Neither calculated nor measured, every value below is a machine-learned model's estimate of what the named method would find. Some random noise has been added.

Applied to S on Si's site next to Te on Si's site in diamond cubic Si (Fd-3m), surrogate HSE06 hybrid DFT gives the E_bind for neutral pair from neutral constituents (positive if bound) as about 2.21 eV.
What does surrogate HSE06 hybrid DFT give for the cumulative binding energy of a vacancy decorated with one C and three Be on adjacent substitutional sites in Ge (remark: all defects neutral)? about 2.1 eV.
Surrogate HSE06 hybrid DFT predicts the E_b (neutral defects, energy cost of separating the pair) for a Hfᵢ-V_Si pair in zinc-blende Si₀.₅Ge₀.₅ (an ordered alloy) to be 3.0 eV.
We report the surrogate HSE06 hybrid DFT interstitial detachment energy (cost of moving the added interstitial far from the cluster, all species neutral) for Si containing an extra Nb atom between lattice sites attached to a complex of one vacancy and four Sn on adjoining lattice sites as about 1.38 eV.
According to surrogate HSE06 hybrid DFT, the association energy (positive if bound) for neutral defects for the complex formed by a substitutional scandium dopant and a substitutional lithium dopant in diamond cubic Si (Fd-3m) equals 3.3 eV.
Q: What is the surrogate HSE06 hybrid DFT pairing energy for neutral pair from neutral constituents (positive if bound) for a nearest-neighbor Ag_Ge–N_i pair in diamond-cubic Ge? A: about 0.9 eV.
For a vacancy with three S and one Sn on neighbouring lattice sites in α-Ge, the surrogate HSE06 hybrid DFT total association energy (energy released when the vacancy and all dopants come together, all species neutral) is 6.4 eV.
